A fitted model's guesses for known or invented materials (not calculations).

According to ML-r²SCAN, PbSnO3 (R-3) (at 300 K) has a volumetric heat capacity at constant volume of 1.96 MJ/(m³ K).
At the ML-r²SCAN level, Sm2BiIrO8 (No. 65) (at 300 K) shows a volumetric heat capacity at constant volume of 2.33 MJ/(m³ K).
At the ML-r²SCAN level, Ca2TiO4 (P21/c) (at 300 K) shows a volumetric heat capacity at constant volume of 2.35 MJ/(m³ K).
At the ML-r²SCAN level, LaYAl2W2O12 (No. 4) (at 300 K) shows a volumetric heat capacity at constant volume of 2.66 MJ/(m³ K).
At the ML-r²SCAN level, MgAuF5 (No. 2) (at 300 K) shows a volumetric heat capacity at constant volume of 2.53 MJ/(m³ K).
At the ML-r²SCAN level, ZnTi3O7 (No. 146) (at 300 K) shows a volumetric heat capacity at constant volume of 2.87 MJ/(m³ K).
At the ML-r2SCAN+rVV10 level, Rb2AgVSe4 (No. 70) (at 300 K) shows a volumetric heat capacity at constant volume of 1.30 MJ/(m³ K).
According to ML-r2SCAN+U, Na2MnScO5 (P21) (at 300 K) has a volumetric heat capacity at constant volume of 2.67 MJ/(m³ K).
At the ML-r2SCAN+rVV10 level, Na3Nd2Tl3Cd5S11 (P212121) (at 300 K) shows a volumetric heat capacity at constant volume of 1.59 MJ/(m³ K).
At the ML-r2SCAN+rVV10 level, TlScSe2 (No. 166) (at 300 K) shows a volumetric heat capacity at constant volume of 1.53 MJ/(m³ K).
According to ML-r²SCAN, CrO(SO4) (No. 2) (at 300 K) has a volumetric heat capacity at constant volume of 2.36 MJ/(m³ K).
According to ML-r²SCAN, In4Sn3S12 (No. 1) (at 300 K) has a volumetric heat capacity at constant volume of 1.49 MJ/(m³ K).